Estimated by a model fitted to DFT

formula	symmetry	case	method	remark	result
bixbyite Y2O3	-	Fe on Y's site next to interstitial Be	estimated HSE06	-	binding energy (attraction positive) for Fe_Y(-1) + Be_i(0) → Fe_Y–Be_i(-1) 0.96 eV
hexagonal La2O3	P-3m1	C-on-La substitution paired with C on the La sublattice at nearest-neighbour distance	ML-predicted HSE06	-	binding energy (positive if they attract) (between neutral defects) 3.64 eV
wurtzite GaN	P63mc	C substituting for Ga in the first coordination shell of one Na atom in an interstitial position	ML-HSE06	-	binding energy when E_F lies at mid-gap 0.24 eV
bixbyite In2O3	-	Ti substituting for In as a nearest neighbour of Si on the In sublattice	ML-estimated HSE06	-	complex binding energy for total charge +2 -0.03 eV
GeO2	P3121	C substituting O and migrating via a O vacancy with charge +2, α-quartz	estimated r2SCAN	-	rate-limiting migration barrier 2.82 eV
rutile SnO2	-	Ni_Sn-Cu_i pair	surrogate HSE06	-	binding energy in the neutral charge state 3.67 eV
monoclinic HfO2	P21/c	phosphorus replacing an oxygen atom next to yttrium substituting for hafnium	ML-HSE06	-	binding energy for P_O(+5) + Y_Hf(-1) → P_O–Y_Hf(+4) 1.45 eV
silicon	-	Sb_Si substitution paired with Ti in place of one Si atom	ML-estimated HSE06	-	binding energy of the neutral pair 0.18 eV
zinc-blende GaAs	F-43m	nearest-neighbor pair of substitutional Si on the As sublattice and substitutional F on the As sublattice	ML-HSE06	-	energy lowering upon pairing, F_As(+2) + Si_As(-1) → F_As–Si_As(+1) 0.65 eV
litharge-type SnO	-	N in place of one O atom beside As substituting for Sn	estimated HSE06	-	reaction energy gain for As_Sn(+1) + N_O(-1) → As_Sn–N_O(0) 0.56 eV
bixbyite Sc2O3	-	Ta on Sc's site next to interstitial Fe	ML-estimated HSE06	shallow levels aren't counted	E(-1/-2) − E_VBM 5.41 eV
ZrSiO4	I41/amd	C migration by the vacancy mechanism, zircon-type, on O's site, paired with a vacancy of O, charge 0	ML-estimated HSE06	-	migration barrier 2.18 eV
HfSiO4	I41/amd	Mn occupying one Si site in the first coordination shell of the B_Si substitutional defect	estimated HSE06	shallow levels aren't counted	ε(-1/-2) measured down from the conduction band edge 3.85 eV
ZrO2	P21/c	Bi migration by the interstitial mechanism, monoclinic, charge +3	surrogate r2SCAN	-	hopping barrier for long-range diffusion 2.22 eV
wurtzite AlN	P63mc	Sn substituting for Al paired with a Ti atom occupying an Al site	estimated HSE06	-	binding energy of the 0 complex 0.66 eV
zinc-blende ZnTe	-	one Al atom in place of a host Zn atom immediately neighbouring Ge at a site normally held by Zn	ML-predicted HSE06	shallow levels aren't counted	ε(+3/+1) above the valence band maximum 0.53 eV
rhombohedral LaAlO3	-	1NN complex of one C atom in an interstitial position with the Hf_La substitutional defect	estimated HSE06	-	energy gain upon Hf_La(0) + C_i(-2) → Hf_La–C_i(-2) 1.06 eV
h-BN	P63/mmc	B on N's site next to La on B's site	ML-HSE06	shallow levels aren't counted	location of ε(+4/+3) above the valence band edge 0.06 eV
theta-Al2O3	-	Fe_i interstitial beside a Co interstitial	estimated HSE06	shallow levels aren't counted	transition level below conduction band (+5/+4) 6.33 eV
zinc-blende AlAs	-	V_Al-K_i complex	ML-estimated HSE06	shallow levels aren't counted	location of ε(-1/-2) above the valence band edge 0.84 eV
cubic diamond (carbon)	-	substitutional vanadium neighboring vanadium at an interstitial site	estimated HSE06 hybrid DFT	-	binding energy E_b (neutral pair from neutral constituents, positive means attraction) 3.21 eV
4H-SiC	-	Sr_C substitutional defect as a nearest neighbour of Cl on the C sublattice	ML-predicted HSE06	shallow levels aren't counted	depth of the 0/-1 level below the CBM 0.43 eV
anatase TiO2	I41/amd	Ta substituting for Ti next to an O interstitial	ML-predicted HSE06	-	binding energy (positive if they attract) (Ta_Ti(+1) + O_i(+2) → Ta_Ti–O_i(+3)) -0.22 eV
beta-Ga2O3	C2/m	interstitial O adjacent to an interstitial Cu atom	ML-HSE06	-	binding energy (positive if they attract) (Cu_i(+2) + O_i(0) → Cu_i–O_i(+2)) 0.26 eV
Ge-I	-	interstitial H next to an extra, interstitial Li atom	ML-HSE06	-	binding energy with the Fermi level at the valence band's top 0.02 eV
α-quartz SiO2	-	complex of substitutional phosphorus on the oxygen sublattice and zirconium on the silicon site	estimated HSE06	-	binding energy (positive if they attract) (P_O(+2) + Zr_Si(0) → P_O–Zr_Si(+2)) 1.81 eV
tetragonal SrTiO3	-	1NN complex of an interstitial Cl atom with F occupying one O site	ML-predicted HSE06	-	energy released by the reaction F_O(+1) + Cl_i(+1) → F_O–Cl_i(+2) 0.02 eV
beta-Si3N4	P63/m	complex of substitutional carbon on the nitrogen sublattice and zirconium replacing a silicon atom	ML-predicted HSE06	-	binding energy (positive if they attract) (Fermi level at the valence band's top) -0.3 eV
alpha-BeO	-	Sr at a site normally held by Be in the first coordination shell of a vacant O site	surrogate HSE06	-	binding energy (positive if they attract) (Sr_Be(0) + v_O(+2) → Sr_Be–v_O(+2)) 3.35 eV
Cu2O	Pn-3m	C occupying one O site with the C interstitial as its nearest neighbour	surrogate HSE06	-	binding energy associated with C_O(0) + C_i(+2) → C_O–C_i(+2) 2.71 eV
ZnO	P63mc	interstitial Cu atoms [+2], wurtzite	estimated r2SCAN	-	energy barrier for diffusion (excluding formation) 0.53 eV
zinc-blende ZnSe	-	nearest-neighbor pair of hafnium in place of one zinc atom and cadmium on the zinc site	ML-estimated HSE06	-	equilibrium binding energy at the conduction band's bottom 0.12 eV